Properties predicted by machine learning for known or invented materials.

## sulfur in nickel at 400 K
ML-r²SCAN results
free energy of solute segregation to grain boundaries: -1.3 eV

## hydrogen in cobalt at 750 K
ML-r²SCAN results
free energy of solute segregation to grain boundaries: -0.2 eV

## technetium in tantalum at 800 K
ML-r²SCAN results
free energy of solute segregation to grain boundaries: -0.2 eV

## germanium in tungsten at 600 K
ML-r²SCAN results
free energy of solute segregation to grain boundaries: -1.5 eV

## iron in iridium at 550 K
ML-r²SCAN results
free energy of solute segregation to grain boundaries: -0.2 eV

## chromium in copper at 450 K
ML-r²SCAN results
free energy of solute segregation to grain boundaries: -0.3 eV

## Zr in Ni at 400 K
ML-r²SCAN results
free energy of solute segregation to grain boundaries: -1.2 eV

## vanadium in aluminum at 600 K
ML-r²SCAN results
free energy of solute segregation to grain boundaries: -0.2 eV

## yttrium in tungsten at 700 K
ML-r²SCAN results
free energy of solute segregation to grain boundaries: -1.9 eV

## Ta in W at 750 K
ML-r²SCAN results
free energy of solute segregation to grain boundaries: -0.2 eV

## cadmium in tantalum at 700 K
ML-r²SCAN results
free energy of solute segregation to grain boundaries: -0.4 eV

## strontium in silver at 700 K
ML-r²SCAN results
free energy of solute segregation to grain boundaries: -0.9 eV

## rhenium in tungsten at 500 K
ML-r²SCAN results
free energy of solute segregation to grain boundaries: -0.6 eV

## cadmium in platinum at 850 K
ML-r²SCAN results
free energy of solute segregation to grain boundaries: -0.2 eV

## Au in Cu at 400 K
ML-r²SCAN results
free energy of solute segregation to grain boundaries: -0.3 eV

## arsenic in copper at 900 K
ML-r²SCAN results
free energy of solute segregation to grain boundaries: -0.6 eV

## F in Al at 550 K
ML-r²SCAN results
free energy of solute segregation to grain boundaries: -0.8 eV

## barium in platinum at 550 K
ML-r²SCAN results
free energy of solute segregation to grain boundaries: -2.0 eV

## hydrogen in aluminum at 400 K
ML-r²SCAN results
free energy of solute segregation to grain boundaries: -0.2 eV

## vanadium in nickel at 550 K
ML-r²SCAN results
free energy of solute segregation to grain boundaries: -0.2 eV

## selenium in gold at 650 K
ML-r²SCAN results
free energy of solute segregation to grain boundaries: -0.5 eV

## lanthanum in nickel at 550 K
ML-r²SCAN results
free energy of solute segregation to grain boundaries: -2.2 eV

## La in Pd at 600 K
ML-r²SCAN results
free energy of solute segregation to grain boundaries: -0.9 eV

## chromium in gold at 600 K
ML-r²SCAN results
free energy of solute segregation to grain boundaries: -0.1 eV